Estimates, from a fitted model

compound | ML-estimated c-axis lattice constant [Å]
ZnCuLaP2 (P-3m1, #164), 7.7
CrEuPO (P4/nmm, #129), 10.0
LaGe3Ru (I4mm, #107), 10.3
Zr2P2O (P63/mmc, #194), 11.8
DyRbSe2 (R-3m, #166), 24.6
As2SeS2 (R-3m, #166), 16.8
OsK2Br4O2 (I4/mmm, #139), 11.1
Sr2CuTe0.38W0.62O6 (I4/m, #87), 8.7
Zr3WO9 (P-3), 7.7
SnZn2SiP4 (I-4, #82), 11.0
Hg2Gd2Te2O3 (I4/mmm, #139), 15.4
Zn2Ba2KF9 (R-3m, #166), 16.4
KBN (P6mm, #183), 8.7
Mn3RbGe2O9 (P63/mmc, #194), 12.0
In0.18Mn1.82Ni2 (P4/mmm, #123), 7.2
TaSe0.33Te1.67 (P-3m1, #164), 12.6
CaNi2As1.95P0.05 (I4/mmm, #139), 10.4
CoCa4Si (P4/mcc, #124), 10.6
VSeO5 (P4/n), 5.4
Si3.4Ge0.6P2.65 (R-3m, #166), 18.9
CuHoGe (P63/mmc, #194), 7.2
Ba3AsN (I4/mcm, #140), 9.3
PrB4Rh3 (P63/m, #176), 5.6
La0.9Bi0.1Fe1.8As2 (I4/mmm), 12.0
TaFe6Ge6 (P6/mmm, #191), 7.3
Ir2Bi2Ce (I4/mmm, #139), 10.2
ReCa3H7 (P63/mmc, #194), 9.9
LiBa2HN3 (P4/mbm, #127), 8.2
Ni2Zn3Sr (P6/mmm, #191), 4.36
Eu4C2O4F5 (P-421c, #114), 8.9
Ni6DySi6 (P6/mmm, #191), 7.7
NaIn2KTe4 (I-42d, #122), 9.0